rhombohedral Ag5Ga2Sr2Zr2 [R-3m, #166]
functional: ML-DFT (r2SCAN)
bulk modulus B: 66 GPa

trigonal HfNaSe2 [P-3m1, #164]
functional: ML-DFT (r2SCAN)
bulk modulus B: 54 GPa

trigonal Co2I8LiRb3 [P-3m1, #164]
functional: ML-r2SCAN+U+rVV10
mh*: 2.9 m0

orthorhombic AlGaGeO5 [Pnnm, #58]
functional: ML-DFT (r2SCAN)
bulk modulus B: 155 GPa

orthorhombic CN2S3Y6 [Cmmm, #65]
functional: ML-DFT (r2SCAN)
bulk modulus B: 119 GPa

W5B2As [Fm-3m], (100) surface
functional: ML-RPBE
RPBE adsorption energy of O: -1.1 eV

ErAgGa [C2/m]
functional: ML-DFT (r2SCAN)
ΔHf: -0.5 eV/atom

orthorhombic VZr2 [Cmcm, #63], interchange of one Zr atom and one V atom, charge: 0
functional: ML-DFT (r2SCAN)
total energy change on exchanging the positions of two nearby atoms: 0.7 eV

hexagonal Pm(0001) on top of tetragonal tin dioxide (101)
functional: ML-r2SCAN+rVV10
remark: this method failed a lab check
work of separation per unit area: 5.1 J/m^2

Pm-3m NiAl(110) on Cc Cu2SnS3(010)
functional: ML-r2SCAN+rVV10 with HSE06 band edges
remark: this method failed a lab check
barrier height ΦBn: -0.1 eV

amorphous 33.3K2O–66.7WO3 (mol%)
functional: ML-r2SCAN+rVV10
remark: a learned potential made the glass
E-modulus: 26 GPa

monoclinic Be2SeTe [Cm, #8], beryllium-site aluminum
functional: ML-hybrid DFT (HSE06)
remark: further charges may be stable
transition level ε(+/0) measured from the VBM: 2.6 eV

monoclinic BaO9Te4 [C2/c, #15], barium-site calcium, in the growth limit that most favours this defect
functional: ML-r2SCAN with HSE06 band edges
remark: further charges may be stable
E_form (EF at midgap): 0.7 eV

interface of In0.1875Al0.625Ga0.1875N with MgxZn1−xO (x = 0.125) grown on In0.0625Ga0.9375N(0001)
functional: ML-HSE06 with spin–orbit coupling
remark: this method failed a lab check
CBO (second layer relative to the first layer): -0.4 eV

hexagonal Ac3BO9W [P6_3, #173]
functional: ML-DFT (r2SCAN)
remark: without LO-TO splitting
highest Γ-point phonon frequency: 1315 cm^-1

tetragonal NaO6Sr2Tc [I4/m, #87]
functional: ML-DD-r2SCANH with spin-orbit coupling
estimated band-gap energy: 3.2 eV